Estimates, from a fitted model

# ML-estimated transverse sound velocity [m/s]
YPPt 2400
SnSi3Te4 1700
SrMn₀.₉₂Zn₀.₀₈Sb₂ 2200
Fe₀.₈₅F₀.₁₅ 2900
Im-3 Ba0.92Ni4Sb9.1Sn2.9 2400
K8Zn15.7Ag2.3Sb28 1900